Estimates from a network trained on simulations for materials that may not exist

With an ML model of a learned potential, we obtain for amorphous Sb14Ge3Te52Se31 a mass density (ρ) of 5.4 g/cm³.

With ML-r2SCAN+rVV10, we obtain for bilayer CrAgP2Pd6 (remark: this method failed a lab check) an interfacial work of separation of 0.45 J/m^2.